Estimated by a model fitted to DFT

formula; method; remark; ideal work of separation [J m⁻²]
Nb₃Te₄ (101̄0) grown on SrZn₂As₂ (0001); ML-estimated r²SCAN+rVV10; this method failed a lab check: work of separation; 0.95